According to ML-HSE06+SOC, the interface of In0.3125Ga0.6875As0.3125Sb0.6875 with In0.75Al0.25As0.1875P0.8125, coherently strained to (001)-oriented In0.25Al0.75Sb (remark: this method failed a lab check) has a hole barrier from the first layer into the second of 0.60 eV.

At the ML-HSE06+SOC level, Hg0.5625Zn0.3125Mg0.125Se/In0.75Al0.25As0.625P0.375 on GaAs(001) (remark: this method failed a lab check) shows a hole barrier from the first layer into the second of -0.25 eV.

At the ML-HSE06+SOC level, GaP0.375Sb0.625/Al0.8125Ga0.1875As on GaAs(001) (remark: this method failed a lab check) shows a hole barrier from the first layer into the second of 1.15 eV.

At the ML-HSE06+SOC level, the interface of InxAl1−xAs (x = 0.5) with Ge1−xSnx (x = 0.125), coherently strained to (001)-oriented InAs (remark: this method failed a lab check) shows a hole barrier from the first layer into the second of -0.86 eV.

At the ML-HSE06+SOC level, In0.6875Al0.0625Ga0.25P/ZnS0.875Te0.125 on GaAs(110) (remark: this method failed a lab check) shows a hole barrier from the first layer into the second of 0.51 eV.

According to ML-HSE06+SOC, the interface of GaP1−xSbx (x = 0.0625) with Cd0.5625Mg0.4375S0.6875Te0.3125, coherently strained to (001)-oriented GaP (remark: this method failed a lab check) has a hole barrier from the first layer into the second of 0.14 eV.

At the ML-HSE06+SOC level, In0.3125Ga0.6875As/In0.125Al0.3125Ga0.5625As0.5625Sb0.4375 on In0.1875Al0.0625Ga0.75As(001) (remark: this method failed a lab check) shows a hole barrier from the first layer into the second of -0.36 eV.

According to ML-HSE06+SOC, Al0.6875Ga0.3125As/GaAs0.6875P0.3125 on In0.375Ga0.625P(001) (remark: this method failed a lab check) has a hole barrier from the first layer into the second of -0.23 eV.